Ag (100) (Fm-3m) on As₂S₃ (010) (P2₁/c) / ML-r2SCAN+rVV10 with HSE06 band edges (remark: this method failed a lab check) / ΦBn 0.94 eV